Machine-learning estimates, not calculations

{"compound": "monoclinic HfO2", "space_group": "P21/c", "system": "Mo_Hf-Cu_i complex", "method": "ML-estimated HSE06", "binding energy (positive if they attract) (Mo_Hf(+1) + Cu_i(+1) → Mo_Hf–Cu_i(+2)) [eV]": 0.09}